Approximate values from a learned model.

ML-DFT-r2SCAN run on H30C24N8O3 (P-1) finished: gap slope with pressure = -60 meV/GPa
ML-r2SCAN+U run on GaTaO4 (P2/c) finished: gap slope with pressure = 19 meV/GPa
ML-r2SCAN+U+rVV10 run on Cs3V2Br9 (P63/mmc) finished: gap slope with pressure = -64 meV/GPa
ML-r2SCAN+rVV10 run on Ca4S3Se (#65) finished: gap slope with pressure = -39 meV/GPa
ML-DFT-r2SCAN run on BaCu2F8Ge (#10) finished: gap slope with pressure = 26 meV/GPa
ML-r2SCAN+rVV10 run on N2O15S4 (#1) finished: gap slope with pressure = 14 meV/GPa
ML-r2SCAN+U run on O6SnTiW (#15) finished: gap slope with pressure = -46 meV/GPa
ML-r2SCAN+rVV10 run on H13N3O7 (#2) finished: gap slope with pressure = 21 meV/GPa
ML-DFT-r2SCAN run on FOSm (#166) (remark: 4f levels left out) finished: gap slope with pressure = 13 meV/GPa
ML-r2SCAN+rVV10 run on Ba2Cl2CuO2 (#3) finished: gap slope with pressure = -17 meV/GPa
ML-DFT-r2SCAN run on LiAlF4 (P4/mbm) finished: gap slope with pressure = 69 meV/GPa